A fitted model's guesses for real and hypothetical materials (not calculations):

La6GaBr12O6F2 [No. 99]; ML-HSE06; estimated bandgap energy: 0.11 eV
1L HfS2 supported on Nb(110); ML-r2SCAN+rVV10 with HSE06 band edges (remark: this method failed a lab check); E_c − E_F at the interface: 0.44 eV
ordered Ho4I1.5Cl1.5 [No. 220]; ML-r2SCAN+rVV10; plasma frequency ω_p: 1.46 eV
SrCo2Ge2 [I4/mmm]; ML-r2SCAN; G: 54 GPa
HfPd12Al3 [No. 123]; ML-r2SCAN; plasma frequency ω_p: 3.61 eV
(001)-oriented Sc2RuVGe2 surface [No. 115]; ML-PBEsol; work function φ: 2.92 eV
Ta2GaC(0001)/Cs2SnCl6(111) stack; ML-r2SCAN+rVV10 with HSE06 band edges (remark: this method failed a lab check); E_c − E_F at the interface: 0.16 eV
Li3In3SiTe4Se4 [No. 81], V_In; ML-r2SCAN+rVV10 with HSE06 band edges (remark: further charges may be stable); ε(0/-) − E_v: 0.95 eV
Co-B-Ni amorphous alloy (32 at.% B and 3 at.% Ni, balance Co); ML-r2SCAN (remark: a learned potential made the glass); density: 8.03 g/cm^3
amorphous tantalum yttrium hafnium oxide (Ta0.46Y0.31Hf0.23O2.075); ML-r2SCAN with HSE06's shift (remark: a learned potential made the glass; this method failed a lab check); estimated E_Tauc: 4.93 eV
K2MoO4 [No. 227]; ML-r2SCAN+U+rVV10; formation energy: -2.20 eV/atom
interface between IrSi and BeTe(110); ML-r2SCAN; interfacial energy γ: 1.60 J m-2
Mg2SiS4 [No. 62], V_Mg, growth conditions most conducive to defect formation; ML-r2SCAN with HSE06 band edges (remark: further charges may be stable); E_form (E_F at midgap): 0.73 eV
1L GeS supported on RuO2(110); ML-r2SCAN+rVV10; unrelaxed interfacial cleavage energy: 2.06 J m-2
CaVSiO4F [No. 15], T = 300 K; ML-r2SCAN+U; isotopically pure lattice thermal conductivity: 4.3 W/m-K
(10-1)-oriented Y3BiO6 surface [No. 11]; ML-r2SCAN+rVV10; E_vac − E_VBM: 5.14 eV